Rough figures, taken from calculations and perturbed at random

When nitrogen replacing an oxygen atom beside chlorine replacing an oxygen atom in α-Al2O3 (R-3c) is calculated with approximate HSE06 (remark: Cl_O–N_O(+4) may not be converged; the host may rearrange around Cl_O–N_O(+4)), the binding energy of the pair in charge state +4 is -0.31 eV.
When substitutional magnesium on the aluminum sublattice next to magnesium in place of one aluminum atom in wurtzite AlN is calculated with approximate HSE06, the binding energy of the 0 complex is 0.13 eV.
We ran approximate HSE06 on As on N's site next to C on Ga's site in wurtzite GaN (P63mc) (remark: As_N–C_Ga(+1) can rearrange into a lower defect; As_N–C_Ga can rearrange into a lower defect) and found that its binding energy, neutral complex from neutral partners is 1.79 eV.
When a nearest-neighbor pair of an extra, interstitial nitrogen atom and tantalum substituting for hafnium in monoclinic HfO2 is calculated with approximate HSE06 (remark: Ta_Hf–N_i can rearrange into a lower defect; N_i can rearrange into a lower defect), the energy released by the reaction Ta_Hf(+1) + N_i(+1) → Ta_Hf–N_i(+2) is -0.22 eV.
When a vacancy of O next to a vacancy of Zr in baddeleyite (ZrO2) is calculated with approximate HSE06 (remark: v_Zr can rearrange into a lower defect), the binding energy for v_O(+2) + v_Zr(-4) → v_O–v_Zr(-2) is 3.02 eV.